These calculated values have been blurred a little, so none is exact

Within approximate hybrid DFT (HSE06), a calcium–titanium defect pair (Ca$_\text{Hf}$–Ti$_\text{Hf}$) in baddeleyite-type HfO$_{2}$ (remark: the host may rearrange around Ca_Hf–Ti_Hf(+2); the host may rearrange around Ca_Hf(0)) is found to have an E$_{bind}$ (> 0 is attractive) for (Ca$_\text{Hf}$–Ti$_\text{Hf}$)$^{2+}$ from Ca$_\text{Hf}^{0}$ + Ti$_\text{Hf}^{+}$ + h⁺ of 0.44 eV.

An iron–lithium defect pair (Fe$_\text{Ga}$–Li$_\text{Ga}$) in beta-Ga$_{2}$O$_{3}$ (C2/m, #12) was studied in approximate hybrid DFT (HSE06), where its E$_{bind}$ (> 0 is attractive) for (Fe$_\text{Ga}$–Li$_\text{Ga}$)$^{+}$ from Fe$_\text{Ga}^{0}$ + Li$_\text{Ga}^{+}$ equals 0.65 eV.

A nitrogen–zinc defect pair (N$_\text{O}$–Zn$_\text{i}$) in wurtzite ZnO (P6$_{3}$mc, #186) was studied in approximate hybrid DFT (HSE06), where its E$_{bind}$ (> 0 is attractive) for (N$_\text{O}$–Zn$_\text{i}$)$^{2+}$ from N$_\text{O}^{0}$ + Zn$_\text{i}^{2+}$ equals -0.22 eV.

Within approximate hybrid DFT (HSE06), Al on Si's site next to Be on Si's site in 4H-SiC (P63mc) is found to have an E$_{bind}$ (> 0 is attractive) for (Al$_\text{Si}$–Be$_\text{Si}$)$^{3-}$ from Al$_\text{Si}^{-}$ + Be$_\text{Si}^{2-}$ of -1.15 eV.

Mg on In's site next to Si on In's site in bixbyite In2O3 (Ia-3) was studied in approximate hybrid DFT (HSE06), where its E$_{bind}$ (> 0 is attractive) for (Mg$_\text{In}$–Si$_\text{In}$)$^{+}$ from Mg$_\text{In}^{0}$ + Si$_\text{In}^{+}$ equals 0.82 eV.

Within approximate hybrid DFT (HSE06), Y on Hf's site next to interstitial H in HfSiO4 (I41/amd) is found to have an E(0/2-) - E$_{VBM}$ of 5.12 eV.

Within approximate hybrid DFT (HSE06), a gallium–nitrogen defect pair (Ga$_\text{Hf}$–N$_\text{O}$) in ordered Hf$_{0.5}$Zr$_{0.5}$O$_{2}$ (Pc, #7) (ordered arrangement of the alloy atoms) is found to have an E(3+/2+) - E$_{VBM}$ of 1.81 eV.

Si on Al's site next to Zn on Al's site in α-Al2O3 (R-3c) was studied in approximate hybrid DFT (HSE06), where its E(+/0) - E$_{VBM}$ equals 0.59 eV.

Within approximate hybrid DFT (HSE06), Be on Al's site next to Ti on Al's site in wurtzite AlN (P63mc) is found to have an E$_{bind}$ (> 0 is attractive) for (Be$_\text{Al}$–Ti$_\text{Al}$)$^{0}$ from Be$_\text{Al}^{-}$ + Ti$_\text{Al}^{+}$ of 0.27 eV.

Within approximate hybrid DFT (HSE06), interstitial titanium (Ti$_\text{i}$) diffusion in garnet Y$_{3}$Al$_{5}$O$_{12}$ (net charge +4) (remark: In r2SCAN a form with the displaced host atom further from the guest, or the host further rearranged, lies up to 0.2 eV below the lowest compact form) is found to have an E$_{m}$ (3D) of 1.38 eV.

Si on As's site next to a vacancy of As in cubic BAs (F-43m) was studied in approximate hybrid DFT (HSE06) (remark: Si_As–v_As(-1) can rearrange into a lower defect; v_As(0) can rearrange into a lower defect), where its E$_{bind}$ (> 0 is attractive) for (Si$_\text{As}$–V$_\text{As}$)$^{-}$ from Si$_\text{As}^{-}$ + V$_\text{As}^{0}$ equals 0.38 eV.

Within approximate hybrid DFT (HSE06), a vacancy–hydrogen defect pair (V$_\text{F}$–H$_\text{i}$) in α-CaF$_{2}$ is found to have an E$_{bind}$ (> 0 is attractive) for (V$_\text{F}$–H$_\text{i}$)$^{2+}$ from V$_\text{F}^{+}$ + H$_\text{i}^{+}$ of -0.01 eV.

A beryllium–vacancy defect pair (Be$_\text{B}$–V$_\text{B}$) in h-BN was studied in approximate hybrid DFT (HSE06) (remark: Be_B–v_B(-3) may not be converged; Be_B–v_B can rearrange into a lower defect; v_B can rearrange into a lower defect), where its E$_{bind}$ (> 0 is attractive) for (Be$_\text{B}$–V$_\text{B}$)$^{3-}$ from Be$_\text{B}^{-}$ + V$_\text{B}^{2-}$ equals -0.54 eV.

Cu on Ga's site next to Si on As's site in zinc-blende GaAs (F-43m) was studied in approximate hybrid DFT (HSE06) (remark: Cu_Ga–Si_As can rearrange into a lower defect), where its E$_{CBM}$ - E(-/2-) equals 0.38 eV.

Within approximate DFT (r2SCAN), interstitial sodium (Na$_\text{i}$) diffusion in zinc-blende GaP (singly positive) is found to have an E$_{m}$ (3D) of 1.36 eV.

Within approximate hybrid DFT (HSE06), a hafnium–silicon defect pair (Hf$_\text{Zr}$–Si$_\text{Zr}$) in monoclinic ZrO$_{2}$ (P2$_{1}$/c, #14) is found to have an E$_{bind}$ (> 0 is attractive) for (Hf$_\text{Zr}$–Si$_\text{Zr}$)$^{-}$ from Hf$_\text{Zr}^{0}$ + Si$_\text{Zr}^{-}$ of -0.2 eV.

Within approximate hybrid DFT (HSE06), Re on Mo's site next to a vacancy of S in 2H-MoS2 (P63/mmc) (remark: the donor level of Re_Mo is probably too deep) is found to have an E$_{bind}$ (> 0 is attractive) for E$_{F}$ at midgap of 0.8 eV.

Within approximate hybrid DFT (HSE06), a boron–tin defect pair (B$_\text{Ga}$–Sn$_\text{Ga}$) in wurtzite GaN is found to have an E$_{bind}$ (> 0 is attractive) for (B$_\text{Ga}$–Sn$_\text{Ga}$)$^{+}$ from B$_\text{Ga}^{0}$ + Sn$_\text{Ga}^{+}$ of -0.14 eV.

An indium–vacancy defect pair (In$_\text{Sn}$–V$_\text{O}$) in α-SnO (P4/nmm, #129) was studied in approximate hybrid DFT (HSE06), where its E$_{bind}$ (> 0 is attractive) for neutral defects equals 0.63 eV.

A phosphorus–vacancy defect pair (P$_\text{Ge}$–V$_\text{Ge}$) in α-quartz GeO$_{2}$ (P3$_{1}$21, #152) was studied in approximate hybrid DFT (HSE06) (remark: P_Ge–v_Ge(-3) may not be converged; P_Ge–v_Ge can rearrange into a lower defect; v_Ge(-4) may not be converged; v_Ge can rearrange into a lower defect), where its E$_{bind}$ (> 0 is attractive) for (P$_\text{Ge}$–V$_\text{Ge}$)$^{3-}$ from P$_\text{Ge}^{+}$ + V$_\text{Ge}^{4-}$ equals 2.7 eV.

Sn migration by the vacancy mechanism in Ru (P63/mmc) (hcp, on Ru's site, paired with a vacancy of Ru) was studied in approximate DFT (r2SCAN), where its barrier to migration along, but not necessarily only along, [1 0 0] equals 2.62 eV.

Interstitial zinc (Zn$_\text{i}$) diffusion in orthorhombic Si$_{2}$N$_{2}$O (net charge 0) was studied in approximate DFT (r2SCAN), where its migration energy along [0 0 1] equals 0.79 eV.

Within approximate DFT (r2SCAN), interstitial helium (He$_\text{i}$) diffusion in wurtzite BeO (net charge 0) is found to have a migration energy along [0 0 1] of 2.23 eV.

Interstitial boron (B$_\text{i}$) diffusion in bcc Mo was studied in approximate DFT (r2SCAN), where its E$_{m}$ (3D) equals 1.19 eV.

Within approximate hybrid DFT (HSE06), Al on Mg's site next to N on O's site in MgO (Fm-3m) is found to have an E$_{bind}$ (> 0 is attractive) for E$_{F}$ at midgap of 1.34 eV.

Si on Al's site next to interstitial H in zinc-blende AlAs (F-43m) was studied in approximate hybrid DFT (HSE06), where its E$_{bind}$ (> 0 is attractive) for neutral defects equals 2.74 eV.

Interstitial hafnium (Hf$_\text{i}$) diffusion in rhombohedral LaAlO$_{3}$ (doubly positive, unpaired electrons: 2) was studied in approximate DFT (r2SCAN) (remark: In HSE06 the form with 0 unpaired electrons is 0.05 eV lower, and its own barrier is 2.66 eV), where its E$_{m}$ (3D) equals 2.3 eV.

Interstitial hydrogen (H$_\text{i}$) diffusion in bixbyite Y$_{2}$O$_{3}$ (singly positive) was studied in approximate DFT (r2SCAN), where its E$_{m}$ (3D) equals 0.9 eV.

A gallium–vacancy defect pair (Ga$_\text{Cd}$–V$_\text{Te}$) in cubic CdTe was studied in approximate hybrid DFT (HSE06), where its E$_{bind}$ (> 0 is attractive) for (Ga$_\text{Cd}$–V$_\text{Te}$)$^{-}$ from Ga$_\text{Cd}^{+}$ + V$_\text{Te}^{0}$ + 2 e⁻ equals 1.31 eV.

A germanium–hafnium defect pair (Ge$_\text{Si}$–Hf$_\text{Si}$) in β-Si$_{3}$N$_{4}$ was studied in approximate hybrid DFT (HSE06), where its E(0/2-) - E$_{VBM}$ equals 4.19 eV.

An aluminum–silicon defect pair (Al$_\text{Ga}$–Si$_\text{Ga}$) in InGaZnO$_{4}$ (P2/m, #10) (ordered arrangement of the alloy atoms) was studied in approximate hybrid DFT (HSE06), where its E$_{bind}$ (> 0 is attractive) for E$_{F}$ at the VBM equals -0.4 eV.

Within approximate hybrid DFT (HSE06), an yttrium–vacancy defect pair (Y$_\text{La}$–V$_\text{La}$) in hexagonal La$_{2}$O$_{3}$ (P$\bar{3}$m1, #164) (remark: the host may rearrange around Y_La–v_La(-1)) is found to have an E(-/3-) - E$_{VBM}$ of 1.91 eV.